Output of a DFT surrogate for possibly hypothetical materials (not simulated directly)

Ac3SiN4F [I4/mcm, tetragonal] was studied in ML-r2SCAN meta-GGA (remark: without LO-TO splitting), where its highest phonon wavenumber at q = 0 (without LO–TO splitting) equals 846 cm-1.

Within ML-r2SCAN meta-GGA, TiRh3 on β-Ga2O3(100) is found to have an interfacial energy γ of 0.35 J m⁻².

Within ML-r2SCAN meta-GGA, Hf3Sr8Ge9O32 [C2/m, monoclinic] is found to have a modulus of elasticity in shear of 71 GPa.

Within an ML model of the study of a defect (r2SCAN, against HSE06's band edges, with one trapped carrier's self-interaction removed), Sb on Ge's site in Mg2GeS4 [Pnma] (remark: further charges may be stable) is found to have a ΔEf of the defect at midgap under optimal growth conditions for its formation of 0.97 eV.

HfPd3/ZnO(0001) was studied in ML-r2SCAN meta-GGA, where its interfacial energy γ equals 0.10 J m⁻².

Within ML-HSE06 hybrid DFT, W on Ta's site in Ta2O5 [Cm] (remark: further charges may be stable) is found to have a trap level Et − Ev (+/0) of 3.56 eV.

Within ML-r2SCAN meta-GGA, the (0001) surface of HfTi16Sn7C4O4 [P-3m1] is found to have a γ_surf of 0.84 J m⁻².

Ni17Ge2SbO22 [P-1] was studied in ML-r2SCAN+U, where its estimated energy gap equals 0.34 eV.

Within ML-HSE06 + SOC, Si0.15625Ge0.84375/In0.4375Al0.125Ga0.4375P on Ge(001) (remark: this method failed a lab check) is found to have a valence band offset (Si0.15625Ge0.84375 relative to In0.4375Al0.125Ga0.4375P) of 0.93 eV.

Within ML-r2SCAN meta-GGA, the (10-11) facet of Ni3Pt [P6_322, hexagonal] is found to have a γ_surf of 2.16 J m⁻².

A Sb substitutional on In in In2AgAsS2 [I-4m2, tetragonal] was studied in ML-DD-RSH-CAM (remark: further charges may be stable), where its trap level Et − Ev (+/0) equals 0.91 eV.

Within ML-r2SCAN+rVV10 with HSE06 band edges, the SrO(110) (rock salt structure)–CuAu(101) interface is found to have a Schottky barrier to the conduction band of 2.11 eV.

Within ML-r2SCAN and HSE06, Fe6AlTa3F28 [P-1, triclinic] is found to have a static k value of 6.04.

Within ML-r2SCAN meta-GGA, non-crystalline Al–B–O (33.6 at.% Al, 6.4 at.% B and 60 at.% O) (remark: a learned potential made the glass) is found to have a zero-frequency dielectric constant of 7.7.

non-crystalline SbSe (atomic ratio Sb:Se = 33:67) was studied in an ML model of a learned potential, where its volumetric mass density equals 5.17 g/cm^3.

crystalline TaZrN2 on a-HfO2 was studied in ML-r2SCAN meta-GGA (remark: a learned potential made the glass), where its unrelaxed work of adhesion equals 1.23 J m⁻².

MgIn2Se3 [P-1] was studied in ML-r2SCAN+rVV10, where its E_form equals -0.85 eV atom⁻¹.

Sr0.5Pb0.5Zr0.25Ti0.75O3/BiAl0.5Y0.5O3 on KNbO3(001) was studied in an ML model of a dielectric-dependent hybrid + SOC (remark: this method failed a lab check), where its conduction band offset (BiAl0.5Y0.5O3 relative to Sr0.5Pb0.5Zr0.25Ti0.75O3) equals 0.49 eV.

Within an ML model of a dielectric-dependent hybrid + SOC, the SrHfxTi1−xO3 (x = 0.5)/LaScO3 heterojunction (substrate: La0.5Bi0.5InO3(001)) (remark: this method failed a lab check) is found to have a conduction band offset (LaScO3 relative to SrHf0.5Ti0.5O3) of 1.56 eV.

Within ML-r2SCAN+rVV10, the (110) facet of InAl6SiTe13 [P2/m, monoclinic] is found to have a γ_surf of 0.26 J m⁻².

Within ML-r2SCAN on a learned potential's paths, migration of the F interstitial in Ba3LaSi2N4F5 [Cm, monoclinic] (ion charge: -1, path: the easiest) is found to have a migration energy barrier of 0.43 eV.

Within ML-r2SCAN meta-GGA, Sn2TaLa8N4 [P2, monoclinic] is found to have an intraband plasma frequency of 1.88 eV.

Within ML-r2SCAN meta-GGA, SnPd6Cr5 [Immm, orthorhombic] is found to have an intraband plasma frequency of 2.47 eV.

Zr2Ni6Ir [C2/m] was studied in ML-r2SCAN meta-GGA, where its intraband plasma frequency equals 3.17 eV.

AuCuPtMg3Y3 [P-6, hexagonal] was studied in ML-r2SCAN meta-GGA, where its bulk modulus B equals 75 GPa.

Within ML-r2SCAN meta-GGA, the (100) surface of MgVO2 [P2/c] is found to have a γ_surf of 1.25 J m⁻².

The (10-14) surface of CaSn4Te5 [R-3m] was studied in ML-r2SCAN+rVV10, where its ionization potential equals 4.21 eV.

Au25Pd4Ag5Ga6 [Immm, orthorhombic] was studied in ML-r2SCAN meta-GGA, where its modulus of elasticity in shear equals 25.6 GPa.

Within ML-r2SCAN+rVV10, the (230) facet of In2ZnGeN4 [Pmn2_1, orthorhombic] is found to have a γ_surf of 1.76 J m⁻².

Within ML-r2SCAN meta-GGA, Al in Mo at 800 K is found to have a segregation free energy at grain boundaries (ΔF_seg) of -0.23 eV.

A neutral Hf vacancy in Hf8InBi8Te7 [Pmn21] (Hf-rich) was studied in ML-r2SCAN+rVV10, where its formation enthalpy equals 1.08 eV.

Within ML-r2SCAN+rVV10, non-crystalline Ta–Zr–W–O (16.2 at.% Ta, 7.8 at.% Zr, 4.9 at.% W and 71 at.% O) (remark: a learned potential made the glass) is found to have a formation energy of -3.02 eV atom⁻¹.